A machine-learned model estimated all of the following values to approximate the stated functional; they are not calculations or measurements. Some random noise has been added.

ML-predicted DFT-r2SCAN puts the interface segregation energy (referenced to the dopant inside the semiconductor, negative if the best interface site attracts it) for the Te-on-Si substitution at an interface site in the Hf2Au/SiGe(110) stack (remark: an idealized interface) at -2.5 eV.
For the separation energy per unit area (after relaxation, impurity kept on the side that minimizes the energy) of Au(001) on NaF(001) with 1.4e15 H atoms per square centimetre between them (remark: not checked against measurements), ML-predicted DFT-r2SCAN yields 0.1 J/m².
The ML-predicted DFT-HSE06 result for the E_bind (positive = bound) for neutral defects of a vacancy of O next to Si on Zn's site in wurtzite ZnO (P63mc) is about -0.62 eV.
For a Hf_Ge-Bi_Si pair in zinc-blende SiGe (F-43m, cubic, modeled as an ordered alloy), the ML-predicted DFT-HSE06 binding energy of the complex (energy cost of separating the pair) for neutral defects is 1.61 eV.
With ML-predicted DFT-HSE06, the binding energy Eb (neutral pair from neutral constituents, positive means attraction) for Ba on Ge's site next to interstitial vanadium in diamond-cubic Ge (Fd-3m) is 2.4 eV.
Within ML-predicted r2SCAN+rVV10, the work of separation (relaxed separated slabs minus the joined interface, per unit area, with the impurity on its preferred side) for a film of Au(001) on polar orthorhombic hafnia-type ZrO2(210) with a sheet density of 6.0e14 P atoms per cm² at the interface (remark: this method failed a lab check: a work of adhesion's change between two substrates) comes to 1.45 J/m².
In this work, the impurity-modified work of separation for a film of Na(110) on tetragonal zirconia-type ZrO2(101) with C at a dose of 4.4e14 cm^-2 at the interface (remark: this method failed a lab check: a work of adhesion's change between two substrates) at the ML-predicted r2SCAN+rVV10 level is 0.5 J/m².
[ML-predicted DFT-HSE06] The E_b for neutral defects (> 0 is attractive) for the vacancy-Sb pair (V(O)–Sb(O)) in hafnium silicate (I4₁/amd, #141) is 3.3 eV.
In the ML-predicted DFT-HSE06 description of As on O's site next to interstitial W in wurtzite BeO (P63mc), the binding energy (positive if they attract) (between neutral defects) is about 6.6 eV.
[ML-predicted DFT-r2SCAN] The minimum segregation energy (interface minus semiconductor interior, at the most favourable site) for the vanadium interstitial where HfN meets Si(111) (remark: an idealized interface) is -1.00 eV.
Density functional theory with ML-predicted DFT-HSE06 puts the binding energy (neutral pair from neutral constituents, isolated defects minus complex) for the (Al(W) + V(S)) complex in tungstenite (tungsten disulfide) (P6₃/mmc) at 1.36 eV.
Within ML-predicted DFT-HSE06, the cluster binding energy (isolated neutral vacancy and dopants minus the neutral cluster) for a cluster of three Sn and one S substituted next to a vacancy in diamond-cubic Ge (Fd-3m) comes to 4.16 eV.
This section concerns a film of Os(0001) on ε-TaN-type TaN(10-11) with S at 2/3 monolayer coverage at the interface (remark: not checked against measurements), whose relaxed separation work (lower of the values for leaving the impurity on the film or on the substrate) in ML-predicted DFT-r2SCAN is 1.66 J/m².
For an interstitial Cr atom in the interfacial region of a-Sc0.9Al0.1O1.5/Si(001) (remark: an idealized interface; a learned potential made the glass), the ML-predicted DFT-r2SCAN energy of segregation (dopant at the optimal interface site minus dopant in the semiconductor) is about 0.05 eV.
